Surrogate-model predictions

crystal, functional, ideal work of separation (W_sep) [J m⁻²]
Bi2O2Se(103) with a HfO2(010) (Pbca) overlayer, ML-r2SCAN+rVV10, 1.43